Values estimated by a neural network

Q: What does ML-BEEF-vdW, on RPBE's structures give for a Sc4Bi3Te(01-12) slab (space group R-3m)?
A: The H adsorption energy (BEEF-vdW) is -0.26 eV.

Task: estimate the ML model of the study of adsorption in HSE06+D4 (starting from r2SCAN's structures) result for an In2Sn5(110) slab (space group I4/m).
Answer: CO adsorption energy (HSE06+D4) -0.20 eV

Q: What does ML-RPBE give for a LaCoPd(101) slab (space group Pnma)?
A: The *OH adsorption energy ΔE from RPBE is -1.55 eV.

Task: estimate the ML-RPBE result for a ZrPt3Ge2(0001) slab (space group P6_3/mmc).
Answer: RPBE ΔE_ads(*C) 3.41 eV